Learned estimates of DFT results for materials that may not exist:

When a dilute Zr solute in Ru (P63/mmc) is calculated with ML-r2SCAN, the heat of solution with respect to the pure elemental solute is -0.27 eV.